Surrogate-model predictions

Within ML-estimated HSE06, Nb on Ga's site next to Zn on Ga's site in wurtzite GaN in P63mc is found to have a binding energy (energy cost of separating the pair) for Nb$_{\mathrm{Ga}}$[2+] + Zn$_{\mathrm{Ga}}$[-] ⇌ (Nb$_{\mathrm{Ga}}$–Zn$_{\mathrm{Ga}}$)[+] of 1.1 eV.
Within ML-estimated HSE06, As on Mg's site next to interstitial Fe in MgO in Fm-3m is found to have a binding energy (energy cost of separating the pair) for As$_{\mathrm{Mg}}$[-] + Fe$_{\mathrm{i}}$[0] + e⁻ ⇌ (As$_{\mathrm{Mg}}$–Fe$_{\mathrm{i}}$)[2-] of 1.47 eV.